# Output of a DFT surrogate for real and hypothetical materials

Sc3BSe6 (space group Cmc21), at 300 K by ML-r2SCAN+rVV10 => phonon thermal conductivity of the isotopically pure crystal 2.21 W/m·K
Cr3Sn (space group Pm-3n) by ML-r2SCAN => bulk resistivity at room temperature 67 uOhm cm
Y8GeTe4S3 (space group R-3m) by ML-r2SCAN => formation enthalpy -1.81 eV per atom
NbWMn4 (space group P63mc), (0001) surface by ML-r2SCAN => surface energy per unit area 2.62 J/m2
PbSe2 (space group R-3m) by ML-r2SCAN+rVV10 => intraband plasma frequency 1.40 eV
In2TeO6 (space group P21/c), (011) surface by ML-r2SCAN => E_vac − E_VBM 7.26 eV
NpTaTi3AlO13 (space group P-1) by ML-PBEsol+U (remark: without LO-TO splitting) => highest phonon wavenumber at q = 0 (without LO–TO splitting) 867 1/cm
Ca3Er3Mg45Fe2Si27 (space group P-3m1) by ML-r2SCAN => formation enthalpy -0.25 eV per atom
SrHf2NiIr2Pd (space group R3m) by ML-r2SCAN => intraband plasma frequency 3.22 eV
Fr4Ag2Sb2Br15 (space group Fm-3m), (331) surface by ML-r2SCAN => WF 5.67 eV
sodium niobate/YSc0.25In0.75O3 (substrate: LaGa0.25Sc0.75O3(001)) by an ML model of a dielectric-dependent hybrid + spin-orbit coupling (remark: this method failed a lab check) => VBM of NaNbO3 relative to YSc0.25In0.75O3 0.09 eV
Hf6Ta3Ti6Al4Mo3 (space group Immm) by ML-r2SCAN => compression modulus 139 GPa
Pt (space group Fm-3m), dilute Ru solute by ML-r2SCAN => solution energy E_sol (elemental solute reference) -0.08 eV
Cu7Zn4Ge (space group P-1), (100) surface by ML-r2SCAN+rVV10 => WF 4.76 eV
monolayer MoS2 on Mg(0001) by ML-r2SCAN+rVV10 => unrelaxed W_sep 0.64 J/m2
YScPdAl (space group F-43m) by ML-r2SCAN => modulus of rigidity (G) 29.7 GPa
Zn3BiN (space group Pm-3m), (211) surface by ML-r2SCAN => surface energy per unit area 0.46 J/m2
Co3SnSi (space group P-6m2), (0001) surface by ML-RPBE => Cl adsorption energy (RPBE) -1.10 eV
Na2PbF6 (space group Ama2) by ML-r2SCAN => estimated band gap 3.64 eV
ordered Sn3Te0.5Se0.5Au2 (space group P-42m) by ML-r2SCAN => estimated band gap 0.00 eV
In0.1875Ga0.8125As0.375P0.625/Al0.125Ga0.875As0.8125P0.1875 (substrate: GaAs(001)) by ML-HSE06 + spin-orbit coupling (remark: this method failed a lab check) => CBM of Al0.125Ga0.875As0.8125P0.1875 relative to In0.1875Ga0.8125As0.375P0.625 0.01 eV
Mg2CdZnSe4 (space group I-42m), Mg on Zn's site, in the growth that favours it most by ML-r2SCAN+rVV10 with HSE06 band edges (remark: further charges may be stable) => defect formation energy at mid-gap -0.05 eV
Sr2PdHfO6 (space group P21/c) by ML-r2SCAN+U => compression modulus 172 GPa
C-doped Co at 850 K by ML-r2SCAN => ΔG_seg (bulk → GB) -0.65 eV